Machine-learning estimates, not calculations

estimated hybrid DFT (HSE06) run on monoclinic hafnium oxide in P2_1/c, Al dopant on a Hf site complexed with a Sr dopant on a Hf site (remark: shallow levels aren't counted) finished: (-/3-) transition level above the valence band = 1.98 eV
estimated DFT (r2SCAN) run on 3C-silicon carbide, I–vacancy pair moving on the Si sublattice, q = +2 finished: migration barrier = 5.56 eV
ML-predicted hybrid DFT (HSE06) run on zinc blende gallium arsenide, Bi interstitial migration, q = -1 finished: migration barrier = 1.05 eV
ML-predicted hybrid DFT (HSE06) run on monoclinic HfZrO4 (HZO) in Pc, As dopant on a Zr site complexed with a C dopant on an O site, an ordered alloy (remark: shallow levels aren't counted) finished: (5+/3+) transition level below the conduction band = 3.08 eV
ML-hybrid DFT (HSE06) run on ZrSiO4 in I41/amd, Al on Si's site next to In on Zr's site finished: binding energy Eb (energy cost of separating the pair) for (Al_Si-In_Zr)⁻ formed from Al_Si⁰ + In_Zr⁻ = 0.25 eV
estimated hybrid DFT (HSE06) run on diamond-cubic germanium, Zn at a substitutional site complexed with an interstitial C atom finished: binding energy Eb (energy cost of separating the pair) for EF at the CBM = 0.42 eV
ML-hybrid DFT (HSE06) run on wurtzite GaN in P63mc, Ag on Ga's site next to interstitial Cu (remark: shallow levels aren't counted) finished: acceptor ionization energy (0/-) = 1.7 eV
surrogate hybrid DFT (HSE06) run on rock salt magnesium oxide, Ge dopant on a Mg site complexed with an interstitial Cu atom finished: binding energy Eb (energy cost of separating the pair) for (Ge_Mg-Cu_i)⁻ formed from Ge_Mg⁰ + Cu_i⁻ = 1.64 eV
ML-predicted hybrid DFT (HSE06) run on diamond cubic silicon in Fd-3m, interstitial Ni atom complexed with an interstitial vanadium atom finished: binding energy Eb (energy cost of separating the pair) for (Ni_i-vanadium_i)⁰ formed from Ni_i⁰ + vanadium_i⁰ = 0.42 eV
ML-predicted hybrid DFT (HSE06) run on Si2N2O in Cmc21, interstitial Fe next to interstitial vanadium (V, which isn't a vacancy) finished: binding energy Eb (energy cost of separating the pair) for (Fe_i-vanadium_i)⁰ formed from Fe_i⁰ + vanadium_i⁰ = 1.05 eV
ML-estimated hybrid DFT (HSE06) run on β-Si3N4 in P63/m, interstitial H next to interstitial vanadium (V, which isn't a vacancy) (remark: shallow levels aren't counted) finished: acceptor ionization energy (0/-) = 4.67 eV
surrogate hybrid DFT (HSE06) run on wurtzite beryllium oxide, Ga interstitial migration, q = +3 finished: migration barrier = 1.5 eV